Estimates from a network trained on simulations for possibly hypothetical materials:

With ML-r2SCAN+U, we obtain for Al3O6V in No. 12 (at 300 kelvin) an isotopically pure lattice thermal conductivity of 25.8 W/m-K.
With ML-r2SCAN, we obtain for Al4GeO12SiSn in No. 149 (temperature: 300) a directionally averaged lattice thermal conductivity κl at 300 K for a monoisotopic composition (Peierls–Boltzmann equation, r2SCAN) of 23.0 W/m-K.
With ML-r2SCAN+U, we obtain for CoO5PZn in No. 2 (at 300 kelvin) an isotopically pure lattice thermal conductivity of 3.8 W/m-K.
Calculations on As7Cs2Li in No. 160 with ML-r2SCAN yield a directionally averaged lattice thermal conductivity κl at 300 K for a monoisotopic composition (Peierls–Boltzmann equation, r2SCAN) of 0.38 W/m-K.
With ML-r2SCAN, we obtain for BLiO2 in No. 4 a directionally averaged lattice thermal conductivity κl at 300 K for a monoisotopic composition (Peierls–Boltzmann equation, r2SCAN) of 6.6 W/m-K.
Calculations on N3ScY2 in No. 164 with ML-r2SCAN yield a directionally averaged lattice thermal conductivity κl at 300 K for a monoisotopic composition (Peierls–Boltzmann equation, r2SCAN) of 11.7 W/m-K.
With ML-r2SCAN, we obtain for O8Pd3Zn2 in No. 12 (temperature: 300) a directionally averaged lattice thermal conductivity κl at 300 K for a monoisotopic composition (Peierls–Boltzmann equation, r2SCAN) of 16.3 W/m-K.
Calculations on CaV2O6 in C2/m (at 300 K) with ML-r2SCAN yield an isotopically pure lattice thermal conductivity of 3.9 W/m-K.
With ML-r2SCAN+rVV10, we obtain for BiOPSr4 in No. 107 (at 300 kelvin) an isotopically pure lattice thermal conductivity of 1.62 W/m-K.
Calculations on scheelite-type O4RbRe (temperature: 300) with ML-r2SCAN yield a directionally averaged lattice thermal conductivity κl at 300 K for a monoisotopic composition (Peierls–Boltzmann equation, r2SCAN) of 0.78 W/m-K.
With ML-r2SCAN+rVV10, we obtain for Al4MgS8Sr in No. 166 (at 300 kelvin) an isotopically pure lattice thermal conductivity of 4.7 W/m-K.
With ML-r2SCAN, we obtain for CoO4Sc in No. 2 (temperature: 300) a directionally averaged lattice thermal conductivity κl at 300 K for a monoisotopic composition (Peierls–Boltzmann equation, r2SCAN) of 10.9 W/m-K.
Calculations on Al2AsGeRb in No. 156 (temperature: 300) with ML-r2SCAN+rVV10 yield a directionally averaged lattice thermal conductivity κl at 300 K for a monoisotopic composition (Peierls–Boltzmann equation, r2SCAN) of 5.9 W/m-K.
With ML-r2SCAN+rVV10, we obtain for PuBr3-type Br3Nd (at 300 kelvin) an isotopically pure lattice thermal conductivity of 2.07 W/m-K.
Calculations on KMo12S26Sc in No. 174 (temperature: 300) with ML-r2SCAN yield a directionally averaged lattice thermal conductivity κl at 300 K for a monoisotopic composition (Peierls–Boltzmann equation, r2SCAN) of 6.2 W/m-K.
Calculations on B2O13Sb4 in No. 5 (at 300 kelvin) with ML-r2SCAN yield an isotopically pure lattice thermal conductivity of 7.8 W/m-K.
Calculations on B6Ge2N2O17Si2Y2 in No. 1 (at 300 kelvin) with ML-r2SCAN yield an isotopically pure lattice thermal conductivity of 5.4 W/m-K.
Calculations on KNdZnTe3 in Cmcm with ML-r2SCAN yield a directionally averaged lattice thermal conductivity κl at 300 K for a monoisotopic composition (Peierls–Boltzmann equation, r2SCAN) of 0.80 W/m-K.
With ML-r2SCAN, we obtain for HfMgSe3 in No. 162 (temperature: 300) a directionally averaged lattice thermal conductivity κl at 300 K for a monoisotopic composition (Peierls–Boltzmann equation, r2SCAN) of 3.02 W/m-K.
Calculations on Ca2O4Sn in No. 138 (at 300 kelvin) with ML-r2SCAN yield an isotopically pure lattice thermal conductivity of 4.4 W/m-K.
Calculations on Cu3Sn2Si3P6 in I-43m (at 300 K) with ML-r2SCAN yield an isotopically pure lattice thermal conductivity of 1.17 W/m-K.
Calculations on LaLiO6TaY in No. 7 (at 300 kelvin) with ML-r2SCAN yield an isotopically pure lattice thermal conductivity of 2.14 W/m-K.
Calculations on CsNa2P11 in P21 with ML-r2SCAN yield a directionally averaged lattice thermal conductivity κl at 300 K for a monoisotopic composition (Peierls–Boltzmann equation, r2SCAN) of 0.39 W/m-K.
With ML-r2SCAN, we obtain for Ge3N4 in P31c (at 300 K) an isotopically pure lattice thermal conductivity of 51 W/m-K.
With ML-r2SCAN, we obtain for F6Li2Sn in No. 162 (at 300 kelvin) an isotopically pure lattice thermal conductivity of 4.1 W/m-K.
With ML-r2SCAN+rVV10, we obtain for CuGeLu3Se7 in No. 173 (at 300 kelvin) an isotopically pure lattice thermal conductivity of 0.98 W/m-K.
Calculations on Re2NiP2O12 in I4/m (at 300 K) with ML-r2SCAN+U yield an isotopically pure lattice thermal conductivity of 5.5 W/m-K.
With ML-r2SCAN+rVV10, we obtain for P2Ra4Te in No. 227 (at 300 kelvin) an isotopically pure lattice thermal conductivity of 1.68 W/m-K.
With ML-r2SCAN+rVV10, we obtain for KLuSe3Zn in No. 63 a directionally averaged lattice thermal conductivity κl at 300 K for a monoisotopic composition (Peierls–Boltzmann equation, r2SCAN) of 1.73 W/m-K.
With ML-r2SCAN, we obtain for CrLa2MoO12Y2 in No. 136 a directionally averaged lattice thermal conductivity κl at 300 K for a monoisotopic composition (Peierls–Boltzmann equation, r2SCAN) of 2.23 W/m-K.
Calculations on Ba6LaPrSc2Te12 in No. 167 (at 300 kelvin) with ML-r2SCAN+rVV10 yield an isotopically pure lattice thermal conductivity of 0.99 W/m-K.
With ML-r2SCAN, we obtain for Na4SiO4 in P-1 a directionally averaged lattice thermal conductivity κl at 300 K for a monoisotopic composition (Peierls–Boltzmann equation, r2SCAN) of 3.07 W/m-K.